Ba$_{2}$AlYO$_{6}$ (space group Fm$\bar{3}$m) by ML-HSE -> estimated band gap 0.00 eV
cesium sulfide (space group Fm$\bar{3}$m) by ML-GW (G0W0 from r2SCAN) -> estimated band gap 3.79 eV
Hf$_{3}$Zr$_{3}$Ti$_{2}$As$_{8}$O$_{36}$ (space group Pbca) by ML-HSE -> estimated band gap 4.97 eV
Ni$_{2}$MgO$_{3}$ (space group Pnma) by ML-DD-r2SCANH with spin-orbit coupling -> estimated band gap 5.19 eV
La2Zn3P4 (space group Pmc21) by ML-HSE -> estimated band gap 0.37 eV
Y$_{3}$SbSe$_{2}$ (space group P$\bar{3}$m1) by ML-HSE -> estimated band gap 0.00 eV
MgBe$_{8}$C$_{3}$N$_{2}$ (space group P$\bar{3}$m1) by ML-GW (G0W0 from r2SCAN) -> estimated band gap 3.03 eV
KEu$_{2}$Si$_{4}$O$_{10}$F (space group P2$_{1}$/c) by ML-DD-r2SCANH with spin-orbit coupling -> estimated band gap 4.02 eV
LiTi$_{5}$N$_{6}$ (space group C2/m) by ML-HSE -> estimated band gap 0.00 eV
Rb$_{2}$Li$_{2}$ZrSe$_{4}$ (space group C2/m) by ML-HSE -> estimated band gap 1.59 eV
yttrium oxyfluoride (space group P4/nmm) by ML-HSE -> estimated band gap 6.63 eV
BiY$_{3}$O$_{3}$ (space group C2/m) by ML-HSE -> estimated band gap 0.69 eV
K$_{4}$In$_{2}$Se$_{5}$ (space group P2$_{1}$/c) by ML-HSE06+D3 -> estimated band gap 2.65 eV
ScTaF8 (space group P21) by ML-HSE -> estimated band gap 7.57 eV
Pb$_{3}$SnS$_{4}$ (space group Pm$\bar{3}$m) by ML-HSE -> estimated band gap 0.00 eV
SrCo(CO$_{3}$)$_{2}$ (space group P$\bar{1}$) by ML-HSE -> estimated band gap 4.72 eV